ML estimates:

| crystal | space group | case | theory | vacuum work function [eV] |
|---|---|---|---|---|
| Ti3Zn2N | P4132, #213 | (310) facet | ML-DFT-r2SCAN | 3.72 |